Machine-learning estimates (not simulated directly):

- monoclinic Rb3(SH)S(011) surface (space group P2_1/c, #14): ML-r2SCAN+rVV10 valence band maximum below the vacuum level 2.70 eV
- germanium aluminum oxide glass (Ge0.95Al0.05O1.975): ML-r2SCAN with HSE06's shift (remark: a learned potential made the glass; this method failed a lab check) estimated Tauc gap 4.85 eV
- triclinic Ca3InMoAs3N2(1-22) surface (space group P-1, #2): ML-r²SCAN valence band maximum below the vacuum level 4.16 eV
- triclinic La2V3O8 (space group P-1, #2): ML-HSE estimated bandgap 1.85 eV
- tetragonal TiPt4Cu5 (space group P4/mmm, #123): ML-r²SCAN Drude plasma energy ħΩ_p 4.81 eV
- trigonal Rb4Na6Rh5F30 (space group P-31m, #162): ML-r²SCAN low-frequency dielectric constant 6.05
- Ba12CoAu6 (space group R-3), (11-20) surface: ML-r²SCAN E_vac − EF 2.30 eV
- VCd6NiGeO12 (space group P-1): ML-r²SCAN formation energy from the elements -1.53 eV atom⁻¹
- monolayer HfS2 on RhTe2: ML-r2SCAN+rVV10 with HSE06 band edges (remark: this method failed a lab check) barrier height ΦBn 0.33 eV
- KMgF3(100) (Pm-3m) covered by P2O5(100) (Pnma): ML-r2SCAN+rVV10 with HSE06 band edges valence band discontinuity ΔEv (positive if higher in P2O5) -2.28 eV
- trigonal ZrZn2In6Ga6Pd(10-10) surface (space group P3m1, #156): ML-r²SCAN E_surf 0.62 J/m2
- tetragonal Ag15Sn7Hg7BiTe7S23 (space group I-4, #82): ML-GW (G0W0 from HSE06) estimated bandgap 1.08 eV